Predictions of a model fitted to DFT for known or invented materials:

CdCl₂ (0001) grown on KF (110), lattice match 2 by ML-r²SCAN+rVV10 with HSE06 band edges => valence-band offset (CdCl₂ minus KF) -1.04 eV
VCCl (C2/m), (20-1) surface by ML-r²SCAN+rVV10 => surface energy σ 0.17 J/m2
crystalline CuSi/a-HfO₂ interface by ML-r2SCAN meta-GGA (remark: a learned potential made the glass) => unrelaxed work of separation 1.62 J/m2
rhombohedral sodium metaphosphate (R3̄, No. 148), substitutional F on the O site (F_O) by ML-HSE06 hybrid DFT (remark: further charges may be stable) => E(+1/0) - E_VBM 5.23 eV
triclinic C₁₆H₁₇ClGa₂O₃ (P1̄, No. 2) by ML-r²SCAN+rVV10 => electron effective mass 7.4 m_0
tetragonal La₂PdZn₇ (P4̄m2, No. 115) by ML-r2SCAN meta-GGA => electrical resistivity at 300 K 52 uOhm cm
AlN (112̄0) on InAs (110) by ML-r²SCAN+rVV10 (remark: this method failed a lab check) => work of separation W_sep 0.79 J/m2
Hg in Au at 600 K by ML-r2SCAN meta-GGA => segregation free energy at grain boundaries (ΔF_seg) -0.26 eV
Pt (100) on Bi₂Al₄O₉ (001) by ML-r²SCAN+rVV10 (remark: this method failed a lab check) => work of separation W_sep 0.98 J/m2
S₅₉Ga₄₁ glass by an ML model of a learned potential => mass density (ρ) 3.35 g/cc
hexagonal Cl₃LaO₉ (P6₃, No. 173), T/K = 300 by ML-r2SCAN meta-GGA => monoisotopic lattice thermal conductivity 0.84 W/(m K)
triclinic Cr₃Cs₃Mn₂O₁₆Tl₃ (P1̄, No. 2), T/K = 300 by ML-r2SCAN meta-GGA => monoisotopic lattice thermal conductivity 0.77 W/(m K)
Nb₂O₅-Bi₂O₃ glass (molar ratio 68:32) by ML-r²SCAN+rVV10 (remark: a learned potential made the glass) => mass density (ρ) 5.72 g/cc
1L InSe/NiSi₂ (111) interface by ML-r²SCAN+rVV10 => unrelaxed work of separation W_sep 0.30 J/m2
(001)-oriented tetragonal O₇Sr₃Ti₂ surface (I4/mmm, No. 139) by ML-r2SCAN meta-GGA => E_vac − E_VBM 4.04 eV
Ni₄₆Al₃₃P₂₁ glass by ML-r2SCAN meta-GGA (remark: a learned potential made the glass) => mass density (ρ) 5.52 g/cc